Learned estimates of DFT results for possibly hypothetical materials (not first-principles results):

compound	method	remark	electron barrier [eV]
monolayer MoSi2N4 on Ni(111)	ML-r2SCAN+rVV10 with HSE06 band edges	this method failed a lab check	0.23
Ga (010)/single-layer PdSe2 junction	ML-r2SCAN+rVV10 with HSE06 band edges	this method failed a lab check	0.93
graphite/single-layer WS2 junction	ML-r2SCAN+rVV10 with HSE06 band edges	this method failed a lab check	0.71
monolayer Bi2Te3 on Zr(0001)	ML-r2SCAN+rVV10 with HSE06 band edges	this method failed a lab check	-0.64
monolayer InSe on ZrSiTe	ML-r2SCAN+rVV10 with HSE06 band edges	this method failed a lab check	0.86
VS2/single-layer PbI2 junction	ML-r2SCAN+rVV10 with HSE06 band edges	this method failed a lab check	1.37
Ir (111)/single-layer WSSe (S side down) junction	ML-r2SCAN+rVV10 with HSE06 band edges	this method failed a lab check	0.75
VS2/single-layer WS2 junction	ML-r2SCAN+rVV10 with HSE06 band edges	this method failed a lab check	1.66